PtZrSr (space group Imma) by ML-r²SCAN => shear modulus 32.5 GPa
ReRb₃O₅ (space group P2₁2₁2₁), O vacancy (V_O) diffusion, ion charge: -2, path: the easiest by ML-HSE06 on a learned potential's paths => Em 0.58 eV